Calculated results with some random noise added

approximate hybrid DFT (HSE06) predicts that a La-on-Hf substitution complexed with a Mg-on-Hf substitution in HfO$_2$ [Pca2$_1$, orthorhombic] (remark: the host may rearrange around Mg_Hf(+1)) has a binding energy (La$_\text{Hf}$[-1] + Mg$_\text{Hf}$[+1] -> (La$_\text{Hf}$-Mg$_\text{Hf}$)[0], isolated defects minus complex) of 1.3 eV.
approximate hybrid DFT (HSE06) predicts that a Cl-on-O substitution complexed with a Hf-on-Al substitution in sapphire (Al$_2$O$_3$) has a transition level ε(+2/+1) measured from the VBM of 6.05 eV.